Machine-learning estimates for materials that may not exist

ML-r²SCAN run on rhombohedral Sc3Al4In2Co3Ru4 [R-3m], (0001) slab finished: work function Φ = 4.34 eV
ML-HSE06 on a learned potential's paths run on cubic Ca4Sc6O13 [I-43m], migration of the calcium vacancy, ion charge: 2, path: the easiest finished: activation energy for migration = 1.25 eV